# Approximate values from a learned model for real and hypothetical materials (not simulated directly)

Compound  Symmetry  Theory  Pressure coefficient of the band gap dE_g/dP [meV/GPa]
LaTa(PO₄)₂(SO₄)  Cc  ML-r²SCAN  38
GeS  R3̄m  ML-r²SCAN+rVV10  -229